A fitted model's guesses for known or invented materials.

an ML model of a dielectric-dependent hybrid + spin-orbit coupling run on La0.5Bi0.5Ga0.5Sc0.5O3/SrSnO3 heterojunction, (001) orientation, at the in-plane lattice constant of SrZrO3 (remark: this method failed a lab check) finished: band offset CBM(SrSnO3) − CBM(La0.5Bi0.5Ga0.5Sc0.5O3) = -1.0 eV
an ML model of a dielectric-dependent hybrid + spin-orbit coupling run on β-Al0.75Ga1.25O3/β-Al0.75In0.25GaO3 on β-Ga2O3(010) (remark: this method failed a lab check) finished: band offset CBM(β-Al0.75In0.25GaO3) − CBM(β-Al0.75Ga1.25O3) = -0.3 eV
an ML model of a dielectric-dependent hybrid + spin-orbit coupling run on CaSnO3/Ba0.5Pb0.5Sn0.25Ti0.75O3 on SrZr0.75Ge0.25O3(001) (remark: this method failed a lab check) finished: band offset CBM(Ba0.5Pb0.5Sn0.25Ti0.75O3) − CBM(CaSnO3) = -0.5 eV
an ML model of a dielectric-dependent hybrid + spin-orbit coupling run on β-In0.25Ga1.75O3/β-Al1.25In0.5Ga0.25O3 on β-Al1.5In0.5O3(010) (remark: this method failed a lab check) finished: band offset CBM(β-Al1.25In0.5Ga0.25O3) − CBM(β-In0.25Ga1.75O3) = 0.6 eV
an ML model of a dielectric-dependent hybrid + spin-orbit coupling run on PbTiO3/PbHfO3 heterojunction, (001) orientation, at the in-plane lattice constant of LuGaO3 (remark: this method failed a lab check) finished: band offset CBM(PbHfO3) − CBM(PbTiO3) = 0.5 eV
an ML model of a dielectric-dependent hybrid + spin-orbit coupling run on SrSnO3/YScO3 heterojunction, (001) orientation, at the in-plane lattice constant of KTaO3 (remark: this method failed a lab check) finished: band offset CBM(YScO3) − CBM(SrSnO3) = 2.9 eV
an ML model of a dielectric-dependent hybrid + spin-orbit coupling run on SrSnxGe1−xO3 (x = 0.75)/NaSbO3 heterojunction, (001) orientation, at the in-plane lattice constant of NdGaO3 (remark: this method failed a lab check) finished: band offset CBM(NaSbO3) − CBM(SrSn0.75Ge0.25O3) = -1.2 eV
an ML model of a dielectric-dependent hybrid + spin-orbit coupling run on BaZr0.25Ge0.75O3/LaScO3 on AgNbO3(001) (remark: this method failed a lab check) finished: band offset CBM(LaScO3) − CBM(BaZr0.25Ge0.75O3) = 2.5 eV
an ML model of a dielectric-dependent hybrid + spin-orbit coupling run on Y0.5Bi0.5Sc0.5In0.5O3/LaAl0.25Sc0.75O3 on LaLuO3(001) (remark: this method failed a lab check) finished: band offset CBM(LaAl0.25Sc0.75O3) − CBM(Y0.5Bi0.5Sc0.5In0.5O3) = 1.3 eV
an ML model of a dielectric-dependent hybrid + spin-orbit coupling run on BaSnxGe1−xO3 (x = 0.5)/LaScO3 heterojunction, (001) orientation, at the in-plane lattice constant of LaGaO3 (remark: this method failed a lab check) finished: band offset CBM(LaScO3) − CBM(BaSn0.5Ge0.5O3) = 3.9 eV
an ML model of a dielectric-dependent hybrid + spin-orbit coupling run on PbHfO3/BaSnO3 heterojunction, (001) orientation, at the in-plane lattice constant of PrScO3 (remark: this method failed a lab check) finished: band offset CBM(BaSnO3) − CBM(PbHfO3) = -1.3 eV
an ML model of a dielectric-dependent hybrid + spin-orbit coupling run on β-Ga2O3/β-Al0.75In0.5Ga0.75O3 on β-Al0.75Ga1.25O3(010) (remark: this method failed a lab check) finished: band offset CBM(β-Al0.75In0.5Ga0.75O3) − CBM(β-Ga2O3) = -0.1 eV
an ML model of a dielectric-dependent hybrid + spin-orbit coupling run on β-Al0.25In0.5Ga1.25O3/β-Al0.75In0.25GaO3 on β-Al0.75In0.25GaO3(001) (remark: this method failed a lab check) finished: band offset CBM(β-Al0.75In0.25GaO3) − CBM(β-Al0.25In0.5Ga1.25O3) = 0.6 eV
an ML model of a dielectric-dependent hybrid + spin-orbit coupling run on β-(AlxGa1−x)2O3 (x = 0.375)/β-Al1.25In0.25Ga0.5O3 heterojunction, (−201) orientation, at the in-plane lattice constant of β-Al1.25Ga0.75O3 (remark: this method failed a lab check) finished: band offset CBM(β-Al1.25In0.25Ga0.5O3) − CBM(β-Al0.75Ga1.25O3) = 0.1 eV
an ML model of a dielectric-dependent hybrid + spin-orbit coupling run on PbSn0.5Ti0.5O3/NaSbO3 on AgNbO3(001) (remark: this method failed a lab check) finished: band offset CBM(NaSbO3) − CBM(PbSn0.5Ti0.5O3) = -1.6 eV
an ML model of a dielectric-dependent hybrid + spin-orbit coupling run on LaAl0.25Y0.75O3/BaSnO3 on SrTiO3(001) (remark: this method failed a lab check) finished: band offset CBM(BaSnO3) − CBM(LaAl0.25Y0.75O3) = -3.8 eV